Learned estimates of DFT results for known or invented materials (not calculations).

According to ML-r2SCAN, Al3B8 (aluminum boride) (space group P6/mmm, no. 191) has an enthalpy of formation of 0.0 eV atom⁻¹.
At the ML-r2SCAN with HSE06 band edges level, N on the F site (N_F) in potassium magnesium fluoride (KMgF3) (space group Pm-3m, no. 221) (remark: further charges may be stable) shows a (+/0) level relative to the valence band maximum of 2.2 eV.
At the ML model of a learned potential level, amorphous Ge8Si44Te48 shows a density (d) of 4.2 g/cm³.
According to ML-r2SCAN, the (116) surface of CsRuRhGe2 (cesium ruthenium rhodium germanide) (space group I-4m2, no. 119) has a work function φ of 3.0 eV.
According to ML-r2SCAN, a Ni3Sn gate electrode on a-Al2O3 (remark: a learned potential made the glass; this method failed a lab check) has an effective work function of the metal on the dielectric of 4.3 eV.
At the ML-r2SCAN+rVV10 with HSE06 band edges level, P63/mmc Er(0001) on Fm-3m HfO2(111) (remark: this method failed a lab check; 4f levels left out) shows a barrier height Φ_Bn of 0.9 eV.
According to ML-r2SCAN, Fe77Co16B7 glass (remark: a learned potential made the glass) has an E_form of 0.1 eV atom⁻¹.
According to ML-HSE06, the (101) surface of zinc metastannate (ZnSnO3) (space group P4_2/mmc, no. 131) (from the bulk band edges) has an E_vac − E_VBM of 8.0 eV.
According to ML-r2SCAN, a dilute Cu solute in tin (Sn) (space group I4/mmm, no. 139) has a solution energy relative to the elemental solute of 0.8 eV.
At the ML-RPBE level, the (01-18) surface of La3Pd2 (space group R-3m) shows an adsorption energy of atomic hydrogen at the GGA-RPBE level of -0.6 eV.
At the ML-r2SCANh level, RaAl4O7 (radium aluminum oxide) (space group Cc, no. 9) shows a low-frequency dielectric constant of 9.
According to ML-r2SCAN+U, K3MnGa2O6(OH)4 (space group C2, no. 5) has an effective mass of a hole (m*_h) of 12 m_e.
At the ML-HSE06 level, the FrSr4Sc3InAg3S12(110) surface (space group P-1, no. 2) (from the bulk band edges) shows an E_vac − E_VBM of 5.1 eV.
At the ML-r2SCAN+rVV10 with HSE06 band edges level, Al on the Be site (Al_Be) in BeCdSn2As4 (beryllium cadmium tin arsenide) (space group I-4, no. 82) (remark: further charges may be stable) shows a (+/0) level relative to the valence band maximum of 0.8 eV.
According to ML-r2SCAN+rVV10, a cubic HfC (100)/cubic CdS (100) junction (remark: this method failed a lab check) has a work of separation (WoS) of 1.1 J/m^2.
At the ML-r2SCAN level, BaSr3LaZn2Pt (space group Immm) shows a bare plasma frequency ω_pl of 2.5 eV.
According to ML-r2SCAN+U, the (011) surface of Sr6Y2Al4O15 (strontium yttrium aluminum oxide) (space group P2/c, no. 13) has an E_surf of 1.3 J/m^2.
According to ML-r2SCAN, Dy2PZn (space group P2_1/m, no. 11) has an intrinsic resistivity at 300 K of 59 micro-ohm cm.
At the ML-r2SCAN+rVV10 level, S10H10FN2O2Mn (space group C2/c) shows an effective mass of a hole (m*_h) of 7 m_e.
According to ML-r2SCAN, Zr9Al8Fe27Mo3Pd4 (space group R3m, no. 160) has an estimated bandgap of 0.0 eV.
According to ML-r2SCAN+U, barium hexafluorohafnate (BaHfF6) (space group R-3, no. 148) (remark: without LO-TO splitting) has a highest Γ-point phonon frequency of 583 cm-1.
According to an ML model of a learned potential, amorphous Si0.53Al0.28Y0.14Ti0.05O1.439N0.234 has a density (d) of 3.0 g/cm³.
At the ML-PBEsol level, Np3Bi2Te (neptunium bismuth telluride) (space group Immm, no. 71) shows an intrinsic resistivity at 300 K of 43 micro-ohm cm.
According to ML-r2SCAN, ScRe2 in contact with CdS (000-1) has an interfacial energy of -0.7 J/m^2.